The ML-estimated c-axis lattice constant of Gd2Ti2Se2O5 (I4/mmm, no. 139) is usually quoted as 1.951 nm.